Within ML-PBEsol + spin-orbit coupling, Bi8SnMg3CaNa3 (space group I4/mmm, no. 139) is found to have an intrinsic resistivity at 300 K of 33.7 μΩ-cm.
F-43m GaP(110) on I41/amd ZrSiO4(100) was studied in ML-r²SCAN+rVV10 with HSE06 band edges, where its valence band offset (GaP relative to ZrSiO4) equals 3.72 eV.
melt-quenched amorphous As–Sb–Se–S (28 at.% As, 41 at.% Sb, 18 at.% Se and 13 at.% S) was studied in ML-r2SCAN meta-GGA (remark: a learned potential made the glass), where its static relative permittivity εr equals 28.1.
A Mn substitutional on In in In2Ba3O6 (space group I4/mmm, no. 139) was studied in ML-r²SCAN with HSE06 band edges (remark: further charges may be stable), where its donor level (+1/0) above Ev equals 1.27 eV.
the largely disordered AlMn–ZrO2 interface, with 2 interfacial O atoms per nm² was studied in ML-r2SCAN meta-GGA (remark: a learned potential made the glass), where its work of adhesion Wad for rigid separation equals 3.07 J/m2.
Within ML-r²SCAN+rVV10, Amm2 BaTiO3(100) on Pm-3m BaZrO3(100), fit 2 (remark: this method failed a lab check) is found to have a work of interfacial separation of 2.86 J/m2.
Within ML-r²SCAN+rVV10, a La5Si3(0001) slab (space group P63/mcm, no. 193) is found to have an electron work function of 2.24 eV.
Au8Al4Hf3Ca2 (space group Pbcm, no. 57) was studied in ML-r2SCAN meta-GGA, where its ΔHf equals -0.68 eV atom⁻¹.
CrC7O5AsBF2 (space group P-1, no. 2) was studied in ML-HSE06 hybrid DFT, where its predicted band-gap energy equals 4.06 eV.
Within ML-r2SCAN meta-GGA, the interface between TiPt3 and 3C-SiC(110) is found to have an interface energy per unit area of 1.47 J/m2.
Rh2Bi3NbMg (space group C2/m, no. 12) was studied in ML-r2SCAN meta-GGA, where its free-carrier plasma frequency equals 2.69 eV.
Cu2Sr2B (space group C2/m, no. 12) was studied in ML-r2SCAN meta-GGA, where its predicted band-gap energy equals 0.00 eV.
the Sr-terminated SrMoO3(001)/Pb(111) interface was studied in ML-r²SCAN+rVV10 (remark: this method failed a lab check), where its work of separation (WoS) equals 0.77 J/m2.
the HfZrO4/GaN heterojunction was studied in ML-r²SCAN with hybrid band edges (remark: a learned potential made the glass; this method failed a lab check), where its conduction-band offset ΔEc (HfZrO4 minus GaN) equals 1.55 eV.
Mg8ZnPt3S24 (space group P21) was studied in ML-r²SCAN+rVV10, where its shear modulus equals 31.7 GPa.
melt-quenched amorphous Nb0.62Ti0.24Zr0.14Ox was studied in ML-r2SCAN meta-GGA (remark: a learned potential made the glass), where its static relative permittivity εr equals 25.3.